Estimates, from a fitted model

For each compound: ML-estimated bulk modulus [GPa]; ML-estimated hardness [gigapascals]; ML-estimated melting temperature T_m [K]; ML-estimated formation enthalpy [eV/atom]
Fe0.97Mn0.03: 156 2.66 1678 0.02
TiSb2O7: 141 9.6 1584 -2.0
Ba0.92Ni4Sb7.23Sn4.77: 83 5.01 1062 -0.31
GdNa3F6: 49.0 2.01 1151 -3.6
ReK5O6: 43.1 2.12 1126 -1.9
GaBMo: 223 8.7 1813 -0.36
CoCu2Mo2O2Sr2: 99 5.8 1401 -1.0
Rb2SeBr6: 16.1 0.79 875 -1.0
Al3As2: 69 4.71 1256 -0.38
Fe(SbSe2)2: 32.1 1.26 876 -0.30
Ce2ScCoO6: 166 9.3 2094 -3.3
W2N: 382 15.8 2592 -0.18
Al0.2La1.8O3: 123 7.0 2293 -3.7
Bi1.83Sb0.17Te3: 35.8 0.91 858 -0.16
ZnAg6S4: 58 0.80 1146 -0.25
LuCs3I2O8: 30.1 2.17 1149 -1.7
TiZn0.27Ga2.73: 103 4.18 1309 -0.41
Y2Ir2S7: 106 5.9 1702 -1.3
MgTm2Si2: 85 6.7 1914 -0.74
Cs0.99Na0.01H: 7.9 0.79 689 -0.28
Cs2Mn3B16O28: 95 8.9 1215 -2.6
RuS3: 105 11.0 1277 -0.56
Cd2Ge: 59 2.08 711 0.01
Si2Ga: 78 6.0 826 0.00
InSnSe2Cl: 30.6 0.87 828 -0.74
AsO2F: 28.2 3.94 566 -1.6
CdCaTiC: 79 3.53 1502 -0.42
Cu3Br: 56 1.36 993 -0.20
YF2: 85 4.96 1478 -3.7
YSbSe3: 38.1 1.39 1230 -1.1
R-3m ZnCdO2: 152 4.57 1634 -1.5
Bi1.42Sb0.58Te3: 37.1 0.82 860 -0.15